Provenance: each value below was estimated by a machine-learned model emulating the named method, and none was calculated or measured. Some random noise has been added.

The entry for arsenic on a host lattice site sitting between the TiSi2 film and the SiGe (110) surface (remark: an idealized interface) records the ML-predicted r2SCAN segregation energy (negative when the best interface site is more stable than a site inside the semiconductor) as about -1.3 eV.
Going by ML-predicted r2SCAN, the energy of segregation (dopant at the optimal interface site minus dopant in the semiconductor) for an interstitial silver atom at the boundary between Si (110) and a film of WB (relaxed from COD 9008954) (remark: an idealized interface) should be -2.4 eV.
ML-predicted r2SCAN interface segregation energy (referenced to the dopant inside the semiconductor, negative if the best interface site attracts it) for interstitial nitrogen at the buried interface of RhGe-covered SiGe (110) (remark: an idealized interface): about -1.6 eV.
Checked the ML-predicted r2SCAN minimum segregation energy (interface minus semiconductor interior, at the most favourable site) for one zirconium atom in an interstitial position at the boundary between Si (110) and a film of TiAl2 (relaxed from COD 1528043) (remark: an idealized interface) and got about -1.6 eV.
We report the ML-predicted r2SCAN interfacial segregation energy (energy at the preferred interface site, taking the semiconductor interior as zero) for an interstitial palladium atom at the Si (110) face beneath a layer of Gd3Si5 (AlB2 type with ordered vacancies) (remark: an idealized interface) as -2.4 eV.
Entry for the amorphous Ga0.7La0.3O1.5/Si (100) interface with the Sb_Si substitutional defect (remark: an idealized interface; a learned potential made the glass): ML-predicted r2SCAN segregation energy per dopant atom = 0.0 eV.
If ML-predicted r2SCAN is used for titanium at an interstitial site where ZrGe2 (C49) meets SiGe (100) (remark: an idealized interface), the resulting solute segregation energy (energy with the dopant at its preferred interface site less that with it in the semiconductor) is about -1.92 eV.
The value we adopt for the ML-predicted r2SCAN bulk-to-interface segregation energy of interstitial copper at the SiGe (110) face beneath a layer of TiSi (remark: an idealized interface) is -1.79 eV.
